compound & space group & theory & remark & result \\
\hline
MgSeO4 & C2 & ML-r2SCAN+rVV10 & - & bulk modulus 30.1 GPa \\
cubic ZrO$_{2}$(111)/monoclinic GdTaO$_{4}$(010) interface & - & ML-r2SCAN+rVV10 with HSE06 band edges & 4f levels left out & valence offset (film less substrate) 0.71 eV \\
Ni(111) bonded to VN(110) & - & ML-r2SCAN+rVV10 & this method failed a lab check & work of separation 3.78 J/m² \\
amorphous SiO$_{2}$/HfO$_{2}$ with a mixed-oxide dipole layer (50% Na, 50% Pm) & - & ML-r²SCAN & a learned potential made the glass; this method failed a lab check; the HfO2 is largely crystalline & threshold shift -1.136 V \\
InP0.875Sb0.125/CdS on GaSb(001) & - & ML-HSE06+SOC & this method failed a lab check & hole barrier from the first layer into the second 1.07 eV \\
YB$_{3}$O$_{5}$ & P2$_{1}$2$_{1}$2$_{1}$, #19 & ML-HSE & - & predicted band gap 3.80 eV \\
amorphous Fe67Bi33 oxide & - & ML-r2SCAN+rVV10 & a learned potential made the glass & Young's modulus 69 GPa \\
C$_{6}$H$_{14}$N$_{4}$O$_{2}$ & C2/c, #15 & ML-HSE & - & predicted band gap 6.21 eV \\
K$_{2}$PbSnBr$_{6}$ & R3, #146 & ML-HSE & - & predicted band gap 2.77 eV \\
amorphous germanium-arsenic-selenium-sulfur (14 at.% Ge, 5 at.% As, 12 at.% Se and 69 at.% S) & - & ML-r²SCAN & a learned potential made the glass & static dielectric constant 5.73 \\
amorphous Fe71Ti29 oxide & - & ML-r2SCAN with HSE06's shift & a learned potential made the glass; this method failed a lab check & predicted Tauc gap 3.90 eV \\
hexagonal BN(0001)/hexagonal AlN(10$\bar{1}$0) junction, coincidence cell 2 & - & ML-r2SCAN+rVV10 & this method failed a lab check & work of separation 0.47 J/m² \\